Machine-learning estimates for possibly hypothetical materials.

Calculations on C migration by the vacancy mechanism in MgH29C22SN3O16 [P-1] (charge: 2, path: the easiest) with ML-r2SCAN on a learned potential's paths yield a migration barrier of 1.2 eV.
Calculations on V_Ir migration in YIr4B4 (yttrium iridium boride) [P42/nmc, #137] (path: the easiest) with ML-r2SCAN on a learned potential's paths yield a migration barrier of 2.6 eV.
With ML-r2SCAN on a learned potential's paths, we obtain for Si interstitial migration in Rh3Si4 (rhodium silicide) [Pnma, #62] (path: the easiest) a migration barrier of 0.8 eV.
With ML-r2SCAN+rVV10 on a learned potential's paths, we obtain for Se migration by the interstitial mechanism in Cd4Te3Se [P-43m] (path: the easiest) a migration barrier of 0.5 eV.
Calculations on Vac_Zr migration in Zr9Mn2Nb3V8C2 [I-4m2, #119] (path: the easiest) with ML-r2SCAN on a learned potential's paths yield a migration barrier of 1.3 eV.
With ML-r2SCAN on a learned potential's paths, we obtain for C interstitial migration in C13H7N3Se [P21, #4] (ion charge: 3, path: the easiest) a migration barrier of 0.7 eV.
With ML-r2SCAN on a learned potential's paths, we obtain for Ba interstitial migration in Ba2FeAlO5 (barium iron aluminum oxide) [P63/mmc, #194] (ion charge: 2, path: the easiest) a migration barrier of 0.7 eV.
With ML-r2SCAN on a learned potential's paths, we obtain for V_O migration in GeZr3O8 [P1, #1] (ion charge: -2, path: the easiest) a migration barrier of 0.7 eV.
With ML-HSE06 on a learned potential's paths, we obtain for V_Bi migration in bismuth disulfide [Cmc21, #36] (ion charge: 1, path: the easiest) a migration barrier of 1.2 eV.
Calculations on Se interstitial migration in Li2BeSiSe4 [Pc, #7] (path: the easiest) with ML-r2SCAN+rVV10 on a learned potential's paths yield a migration barrier of 0.3 eV.
Calculations on Ge migration by the interstitial mechanism in LaFeGe2 [P21/m] (path: the easiest) with ML-r2SCAN on a learned potential's paths yield a migration barrier of 0.3 eV.
With ML-HSE06 on a learned potential's paths, we obtain for V_La migration in lanthanum(III) telluride [R-3m, #166] (ion charge: 3, path: the easiest) a migration barrier of 1.3 eV.
Calculations on V_Ca migration in CdCaSe2 (cadmium calcium selenide) [R3m, #160] (ion charge: 2, path: the easiest) with ML-r2SCAN+rVV10 on a learned potential's paths yield a migration barrier of 0.8 eV.
With ML-r2SCAN on a learned potential's paths, we obtain for Fr interstitial migration in FrPaS3 (francium protactinium sulfide) [Pm-3m, #221] (ion charge: 2, path: the easiest) a migration barrier of 0.4 eV.
Calculations on V_Sr migration in Sr4Nb2O9 (strontium niobium oxide) [P63/m, #176] (ion charge: 2, path: the easiest) with ML-r2SCAN on a learned potential's paths yield a migration barrier of 1.0 eV.
Calculations on Al interstitial migration in Ba-Al-Zn-Ni compound Ba3Al3Zn8Ni3 [P4/mmm, #123] (path: the easiest) with ML-r2SCAN on a learned potential's paths yield a migration barrier of 0.6 eV.
With ML-r2SCAN+rVV10 on a learned potential's paths, we obtain for V_Ga migration in gallium arsenide [F-43m, #216] (ion charge: 3, path: the easiest) a migration barrier of 1.8 eV.
Calculations on V_Ba migration in BaIn2O4 (barium indium oxide) [C2/m, #12] (ion charge: 2, path: the easiest) with ML-r2SCAN+rVV10 on a learned potential's paths yield a migration barrier of 1.2 eV.
Calculations on V_Sc migration in discandium carbide [R-3m, #166] (path: the easiest) with ML-r2SCAN+rVV10 on a learned potential's paths yield a migration barrier of 1.6 eV.
With ML-r2SCAN on a learned potential's paths, we obtain for V_Al migration in Pd8Al2Te (palladium aluminum telluride) [C2/m, #12] (path: the easiest) a migration barrier of 1.5 eV.
Calculations on V_Cu migration in Cu4MnZnSn2S8 [P-42m, #111] (ion charge: 1, path: the easiest) with ML-HSE06 on a learned potential's paths yield a migration barrier of 1.1 eV.
Calculations on V_Rb migration in Rb2NiScF7 (rubidium nickel scandium fluoride) [Imm2, #44] (ion charge: 1, path: the easiest) with ML-HSE06 on a learned potential's paths yield a migration barrier of 0.8 eV.
Calculations on O migration by the interstitial mechanism in CdNiBi4O12 [P21] (path: the easiest) with ML-HSE06 on a learned potential's paths yield a migration barrier of 1.2 eV.
Calculations on Zn migration by the vacancy mechanism in NiZn3Te4 [P-43m] (charge: 2, path: the easiest) with ML-r2SCAN+rVV10 on a learned potential's paths yield a migration barrier of 1.0 eV.
With ML-r2SCAN on a learned potential's paths, we obtain for V_Pt migration in platinum (path: the easiest) a migration barrier of 1.3 eV.
With ML-HSE06 on a learned potential's paths, we obtain for V_Y migration in YCr2InSe5 (yttrium chromium indium selenide) [P1, #1] (ion charge: 1, path: the easiest) a migration barrier of 1.3 eV.
With ML-r2SCAN+rVV10 on a learned potential's paths, we obtain for V_S migration in InSbS3 [Pnma, #62] (ion charge: -2, path: the easiest) a migration barrier of 0.8 eV.
Calculations on Ge migration by the interstitial mechanism in Ge2TeSe [Pm] (charge: 1, path: the easiest) with ML-HSE06 on a learned potential's paths yield a migration barrier of 0.4 eV.
Calculations on F interstitial migration in RaNiF4 (radium nickel fluoride) [R3c, #161] (ion charge: -1, path: the easiest) with ML-HSE06 on a learned potential's paths yield a migration barrier of 0.1 eV.
Calculations on Bi interstitial migration in Y-V-Bi-Ru compound Y5VBiRu [I4/mcm, #140] (path: the easiest) with ML-r2SCAN on a learned potential's paths yield a migration barrier of 0.9 eV.
Calculations on Vac_Br migration in Sr2VBr6 (strontium vanadium bromide) [C2/m, #12] (ion charge: -1, path: the easiest) with ML-HSE06 on a learned potential's paths yield a migration barrier of 0.5 eV.
With ML-HSE06 on a learned potential's paths, we obtain for V_S migration in ordered BaZr0.5Ti0.5S3 [Fm-3m, #225] (ion charge: -2, path: the easiest) a migration barrier of 0.7 eV.